Note: every value here is a machine-learned estimate of the named method's result; none was calculated or measured. Some random noise has been added.

Question: For La(111) in contact with VB(101) (CrB structure) across an interface containing B at an areal density of 7.9 nm^-2 (remark: this method has passed no lab check, and failed one on pairs that react), what is the work of separation (relaxed, with the impurity staying on whichever surface gives the lower energy) in ML-predicted r2SCAN+rVV10? Answer: 3.7 J/m².
System: the Ru(0001)/LiAlO2(100) (γ-LiAlO2 structure) boundary decorated with Cl at a dose of 8.3e14 cm^-2 (remark: not checked against measurements); functional: ML-predicted r2SCAN; relaxed adhesion energy (work per area to split the interface, minimized over which surface keeps the impurity): 0.2 J/m2.
Estimated work of adhesion (energy per area to part the interface into relaxed surfaces, leaving the impurity where the energy is lower) for the Os(0001)-on-ZrO2(101) (tetragonal zirconia structure) interface carrying S at a coverage of 3/4 ML (remark: not checked against measurements) (ML-predicted r2SCAN): about 0.0 J/m².
The entry for the Cu(111)-on-Co2Si-type Ni2Si(210) interface carrying 4.8e14 atoms/cm² of Cl (remark: not checked against measurements) records the ML-predicted r2SCAN interfacial work of separation as 0.2 J/m2.
According to ML-predicted r2SCAN+rVV10, the relaxed separation work (lower of the values for leaving the impurity on the film or on the substrate) for a film of Bi(0001) on Sc-ended aluminium diboride-type ScB2(0001) with Cr at an areal density of 6.3 nm^-2 at the interface (remark: this method has passed no lab check, and failed one on pairs that react) equals 2.1 J/m².
With exchange and correlation described by ML-predicted r2SCAN, the relaxed separation work (lower of the values for leaving the impurity on the film or on the substrate) for the W(110)/CrB-type NbB(010) stack with C at an areal density of 3.6 nm^-2 between the layers (remark: not checked against measurements) is 4.0 J/m².
We consider K(110) on MgO(110) (rock salt structure) with 10.7 O atoms per square nanometre trapped beneath the film (remark: not checked against measurements), for which the ML-predicted r2SCAN relaxed interfacial work of separation is 0.32 J/m2.
In the case of a film of Co(0001) on Ti-ended Ti5Si3(0001) (Mn5Si3 structure) with B at a dose of 1.0e15 cm^-2 at the interface (remark: not checked against measurements), the separation energy per unit area (after relaxation, impurity kept on the side that minimizes the energy) from ML-predicted r2SCAN is about 4.3 J/m².
ML-predicted r2SCAN+rVV10 separation energy per unit area (after relaxation, impurity kept on the side that minimizes the energy) for the Ru(0001)/RuO2(110) (rutile structure) boundary decorated with 5.1 Al atoms per square nanometre (remark: this method has passed no lab check, and failed one on pairs that react): about 1.3 J/m2.
For the relaxed work of separation of an overlayer of Pt(111) on RuO2(110) (rutile structure) with O at a coverage of 0.33 ML at the buried interface (remark: not checked against measurements), ML-predicted r2SCAN yields about 0.8 J/m².
ML-predicted r2SCAN predicts the relaxed separation work (lower of the values for leaving the impurity on the film or on the substrate) for the Pd(001)/W-ended W2B(001) (CuAl2 structure) junction incorporating Cl at a dose of 3.2e14 cm^-2 (remark: not checked against measurements) to be about 2.3 J/m2.
